Estimated by a model fitted to DFT

Crystal, Symmetry, Case, Method, Result
alpha-quartz GeO2, P3121, La on Ge's site next to a vacancy of Ge, surrogate HSE06, pair binding energy for (La(Ge)–V(Ge)) (q = -1) formed from La(Ge) (q = -1) + V(Ge) (q = 0) (isolated defects minus complex) 2.75 eV
HfO₂ (hafnium dioxide), Pca2₁, As-N pair (As(Hf)–N(O)), ML-HSE06, pair binding energy for neutral defects (isolated defects minus complex) 2.9 eV
GaN (gallium mononitride), -, complex formed by interstitial C and interstitial vanadium, estimated HSE06, pair binding energy for (Cᵢ–vanadiumᵢ) (q = +2) formed from Cᵢ (q = 0) + vanadiumᵢ (q = +2) (isolated defects minus complex) 1.76 eV
cubic Y2O3, Ia-3, Sr on Y's site next to Zr on Y's site, estimated HSE06, pair binding energy for (Sr(Y)–Zr(Y)) (q = -2) formed from Sr(Y) (q = -1) + Zr(Y) (q = -1) (isolated defects minus complex) -0.12 eV
Si (elemental silicon), -, In-N pair (In(Si)–Nᵢ), estimated HSE06, pair binding energy for Fermi energy at the conduction band edge (isolated defects minus complex) 0.19 eV
c-indium sesquioxide, -, F-C pair (F(O)–Cᵢ), ML-predicted HSE06, pair binding energy for (F(O)–Cᵢ) (q = +5) formed from F(O) (q = +1) + Cᵢ (q = +4) (isolated defects minus complex) -1.37 eV
molybdenite (molybdenum(IV) sulfide), P6₃/mmc, La-Zn pair (La(Mo)–Zn(Mo)), ML-estimated HSE06, pair binding energy for Fermi energy at mid-gap (isolated defects minus complex) 0.5 eV
beta-Ga2O3, C2/m, Ca on Ga's site next to La on Ga's site, ML-HSE06, pair binding energy for (Ca(Ga)–La(Ga)) (q = -1) formed from Ca(Ga) (q = -1) + La(Ga) (q = 0) (isolated defects minus complex) 0.04 eV
rhombohedral lanthanum aluminum oxide, -, Ga-In pair (Ga(La)–In(Al)), estimated HSE06, pair binding energy for (Ga(La)–In(Al)) (q = 0) formed from Ga(La) (q = 0) + In(Al) (q = 0) (isolated defects minus complex) 0.28 eV
wurtzite beryllium monoxide, P6₃mc, B-C pair (B(Be)–C(O)), ML-predicted HSE06, pair binding energy for (B(Be)–C(O)) (q = -3) formed from B(Be) (q = -1) + C(O) (q = -2) (isolated defects minus complex) 0.44 eV
GaP (gallium monophosphide), -, F-W pair (F(P)–W(Ga)), ML-HSE06, pair binding energy for (F(P)–W(Ga)) (q = +1) formed from F(P) (q = 0) + W(Ga) (q = +1) (isolated defects minus complex) 1.06 eV
hexagonal La2O3, P-3m1, Y on La's site next to interstitial N, ML-predicted HSE06, pair binding energy for (Y(La)–Nᵢ) (q = +2) formed from Y(La) (q = 0) + Nᵢ (q = +2) (isolated defects minus complex) 0.31 eV
ordered Hf₀.₅Zr₀.₅O₂, Pc, "Ga-Na pair (Ga(Hf)–Na(Zr)), an ordered alloy", ML-estimated HSE06, pair binding energy for (Ga(Hf)–Na(Zr)) (q = -4) formed from Ga(Hf) (q = -1) + Na(Zr) (q = -3) (isolated defects minus complex) -0.19 eV
ZnO (zinc monoxide), -, C-Zn pair (C(O)–Znᵢ), estimated HSE06, pair binding energy for Fermi energy at the conduction band edge (isolated defects minus complex) 2.17 eV
rutile SnO2, P42/mnm, C on O's site next to Sc on Sn's site, surrogate HSE06, pair binding energy for (C(O)–Sc(Sn)) (q = +3) formed from C(O) (q = +4) + Sc(Sn) (q = -1) (isolated defects minus complex) 2.36 eV
InP (indium monophosphide), -, B-O pair (B(In)–Oᵢ), surrogate HSE06, pair binding energy for neutral defects (isolated defects minus complex) 0.45 eV